Estimated by a model fitted to DFT

With estimated r2SCAN+rVV10, we obtain for Cu3Au(111) deposited on tantalum disilicide (0001) (C40 structure) (remark: this method has passed no lab check, and failed one on pairs that react) an ideal work of separation (W_sep) of 3.4 J m-2.
With estimated r2SCAN+rVV10, we obtain for Fd-3m LaMg2(100) on I4/m Ba2CaWO6(110) (remark: this method failed a lab check: work of separation) a separation work of 2 J m-2.
With estimated r2SCAN+rVV10, we obtain for tantalum hemicarbide (0001) on vanadium(100) a separation work of 4.8 J m-2.
With estimated r2SCAN+rVV10, we obtain for nickel monoaluminide (110) deposited on molybdenum monoboride (112) (α-MoB structure) (remark: this method has passed no lab check, and failed one on pairs that react) an ideal work of separation (W_sep) of 3.5 J m-2.
With estimated r2SCAN+rVV10, we obtain for F-43m ZnS(100) on Cmcm NaAlF4(010) a separation work of 0.5 J m-2.
Calculations on Ta5N6(0001) on hexagonal boron nitride (0001) with estimated r2SCAN+rVV10 (remark: this method failed a lab check: work of separation) yield a separation work of 1 J m-2.
Calculations on calcium fluoride (111) on K2MgH4(001) with estimated r2SCAN+rVV10 yield a separation work of 0.2 J m-2.
Calculations on C2/m TaAs2(20-1) on Pnnm OsSb2(101) with estimated r2SCAN+rVV10 (remark: this method failed a lab check: work of separation) yield a separation work of 1.8 J m-2.
With estimated r2SCAN+rVV10, we obtain for titanium aluminum carbide 312 (0001) on Na3OCl(100) (remark: this method failed a lab check: work of separation) a separation work of 2.7 J m-2.
With estimated r2SCAN+rVV10, we obtain for P6/mmm YSi2(10-10) on Pm-3m ErMg(110) a separation work of 2.4 J m-2.
Calculations on copper diselenide (010) on PdCoO2(0001) with estimated r2SCAN+rVV10 yield a separation work of 2.6 J m-2.
Calculations on PrHg(111) on Ba2ZnN2(110) with estimated r2SCAN+rVV10 (remark: this method failed a lab check: work of separation) yield a separation work of 1.4 J m-2.
Calculations on Nb3Au(100) on YZn(110) with estimated r2SCAN+rVV10 yield a separation work of 3.3 J m-2.
Calculations on Pm-3m YPd3(100) on F-43m CdS(110) with estimated r2SCAN+rVV10 (remark: this method failed a lab check: work of separation) yield a separation work of 1.8 J m-2.
Calculations on TiW(110) [bcc (110)] on ThNiSn(110) with estimated r2SCAN+rVV10 (remark: this method failed a lab check: work of separation) yield a separation work of 3.5 J m-2.
Calculations on LiPb(11-20) on Ge4As2Te7(0001) with estimated r2SCAN+rVV10 (remark: this method failed a lab check: work of separation) yield a separation work of 0.6 J m-2.
Calculations on C2/m Lu2Si2O7(110) on P4mm BaTiO3(100) with estimated r2SCAN+rVV10 yield a separation work of 1.5 J m-2.
With estimated r2SCAN+rVV10, we obtain for distrontium silicide (100) on strontium manganite (111) a separation work of 2.3 J m-2.
With estimated r2SCAN+rVV10, we obtain for Ba3SnO(110) on ditantalum nitride (10-10) a separation work of 1.6 J m-2.
Calculations on PdGa(100) on HoHg(100) with estimated r2SCAN+rVV10 yield a separation work of 2.9 J m-2.
Calculations on BaNb4O6(100) on cubic carbon(100) with estimated r2SCAN+rVV10 (remark: this method failed a lab check: work of separation) yield a separation work of 4.6 J m-2.
Calculations on Pm-3m LaMg(110) on P6/mmm LaCu2(10-11) with estimated r2SCAN+rVV10 yield a separation work of 1.8 J m-2.
With estimated r2SCAN+rVV10, we obtain for cesium tellurium bromide (100) on zinc aluminum selenide (100) a separation work of 0.1 J m-2.
Calculations on ZrIr3(100) on Co2MnSi(211) with estimated r2SCAN+rVV10 yield a separation work of 4.9 J m-2.